Machine-learning estimates, not calculations

Ti on Zn's site next to Zr on Zn's site in wurtzite ZnO [P63mc] was studied in ML-estimated hybrid DFT (HSE06) (remark: shallow levels aren't counted), where its ε(+3/+2) − Ev equals 2.02 eV. The Be interstitial complexed with a Fe-on-B substitution in hexagonal BN was studied in ML-hybrid DFT (HSE06) (remark: shallow levels aren't counted), where its ε(+2/+1) − Ev equals 0.6 eV.